Surrogate-model predictions

At the ML-predicted r²SCAN+rVV10 level, P-6m2 WN(10-10)/R-3m Ba2NF(10-14) (remark: this method failed a lab check: work of separation) shows a separation work of 1.12 J m-2.
At the ML-predicted r²SCAN+rVV10 level, F-43m BeS(110)/C2/m BaBiO3(111) shows a separation work of 1.61 J m-2.
At the ML-predicted r²SCAN+rVV10 level, Pt3Sn(111) on a Ta2Si(101) substrate (remark: this method has passed no lab check, and failed one on pairs that react) shows an ideal work of separation (W_sep) of 3.95 J m-2.
At the ML-predicted r²SCAN+rVV10 level, C2/m NbTe2(20-1) on R-3c InF3(01-12) (remark: this method failed a lab check: work of separation) shows a separation work of 0.21 J m-2.
At the ML-predicted r²SCAN+rVV10 level, Pm-3m CsAu(110)/Imma BaPbO3(001) shows a separation work of 0.94 J m-2.
At the ML-predicted r²SCAN+rVV10 level, Pm-3m NbO(100)/P4/mcc NbTe4(100) shows a separation work of 2.21 J m-2.
According to ML-predicted r²SCAN+rVV10, Pm-3m AuZn(111)/P-3m1 CaCd2P2(10-11) (remark: this method failed a lab check: work of separation) has a separation work of 1.36 J m-2.
According to ML-predicted r²SCAN+rVV10, Pm-3m Na3OCl(110) on Cc Ga2Se3(010) has a separation work of 1.01 J m-2.
According to ML-predicted r²SCAN+rVV10, Pnma NiGe(011)/Pmmn Cu3Al(001) has a separation work of 2.44 J m-2.
At the ML-predicted r²SCAN+rVV10 level, Pm-3n Mo3Si(100)/Fd-3m Ge(111) (remark: this method failed a lab check: work of separation) shows a separation work of 3.15 J m-2.
At the ML-predicted r²SCAN+rVV10 level, P42/mnm MgF2(110) on Pna21 ZnCl2(010) shows a separation work of 0.64 J m-2.
According to ML-predicted r²SCAN+rVV10, Fm-3m Rh(100)/P6_322 BaAl2O4(0001) (remark: this method failed a lab check: work of separation) has a separation work of 1.65 J m-2.
According to ML-predicted r²SCAN+rVV10, Pnma PrScO3(100)/P-4m2 InGaSb2(100) [zincblende (110)] has a separation work of 0.68 J m-2.
At the ML-predicted r²SCAN+rVV10 level, P63/mmc Ta3AlC2(0001) on Pm-3m Cu3Au(100) shows a separation work of 4.58 J m-2.
At the ML-predicted r²SCAN+rVV10 level, Ni(001) on a Mo-terminated Mo3Si(001) substrate (remark: this method has passed no lab check, and failed one on pairs that react) shows an ideal work of separation (W_sep) of 4.14 J m-2.
According to ML-predicted r²SCAN+rVV10, P4_2/mnm CoF2(100)/P4/nmm BaHCl(001) has a separation work of 0.42 J m-2.
At the ML-predicted r²SCAN+rVV10 level, Fm-3m Cu(100)/Cmce CoGe2(111) shows a separation work of 2.52 J m-2.
According to ML-predicted r²SCAN+rVV10, Fm-3m Ca(110)/P-6m2 ZrTe(10-10) has a separation work of 1.3 J m-2.
At the ML-predicted r²SCAN+rVV10 level, Pc Ag2ZnSiS4(010) on Pbca ZnSb(010) shows a separation work of 0.47 J m-2.
At the ML-predicted r²SCAN+rVV10 level, I4/mcm Hf2Si(211)/R-3m KErS2(0001) (remark: this method failed a lab check: work of separation) shows a separation work of 0.35 J m-2.
According to ML-predicted r²SCAN+rVV10, Fm-3m CaS(100)/Cm B4C(010) has a separation work of 1.1 J m-2.
According to ML-predicted r²SCAN+rVV10, Fd-3m HfMo2(100)/I4/mcm Ir3Si(001) has a separation work of 6.04 J m-2.
At the ML-predicted r²SCAN+rVV10 level, I4/mmm In(101)/Pm-3m KMgF3(110) (remark: this method failed a lab check: work of separation) shows a separation work of 0.34 J m-2.
According to ML-predicted r²SCAN+rVV10, Pmn2_1 WTe2(001)/Pm-3m YZn(100) has a separation work of 1.58 J m-2.